compound & symmetry & method & reflectance below the gap \\
\hline
Ti$_{2}$HfN$_{4}$ & P$\bar{1}$ & ML-DFT-HSE06 & 0.280 \\
La3O4F & P-1 & ML-r2SCAN and HSE06 & 0.096 \\
BaI$_{2}$F$_{8}$ & I$\bar{4}$ & ML-DFT-HSE06 & 0.0489 \\
CoYSO$_{6}$ & P$\bar{3}$1c & ML-r2SCAN+U and HSE06 & 0.109 \\
ZrAsO$_{4}$F & C2/m & ML-DFT-r2SCAN & 0.087 \\
Sr$_{4}$Bi$_{2}$Pb & Pmna & ML-r2SCAN and r2SCAN+rVV10 & 0.314 \\
Tl$_{2}$Ag$_{2}$SiS$_{6}$ & Cc & ML-DFT-r2SCAN & 0.216 \\
Ru$_{2}$SrTe$_{5}$ & Pmn2$_{1}$ & ML-DFT-r2SCAN & 0.361 \\
beryllium diphosphide & Pna2$_{1}$ & ML-DFT-r2SCAN & 0.240 \\
RhFeCa$_{2}$O$_{5}$ & Cmc2$_{1}$ & ML-DFT-HSE06 & 0.149 \\
Y2O2S & P-3m1 & ML-DFT-r2SCAN & 0.135 \\
LuCs$_{3}$Sb$_{2}$O$_{6}$ & P$\bar{3}$m1 & ML-DFT-HSE06 & 0.094 \\
Ac2Ag3RuO6 & C2/m & ML-r2SCAN and HSE06 & 0.144 \\
TiFe$_{3}$Mn$_{3}$BaO$_{12}$ & R3 & ML-r2SCAN+U and HSE06 & 0.188 \\
LaHO & I-4 & ML-DFT-HSE06 & 0.126 \\